Q: What does ML-r2SCAN give for tetragonal Na2SeO4 (sodium selenate) in #121?
A: The max. longitudinal piezo coefficient d is 15.3 pC/N.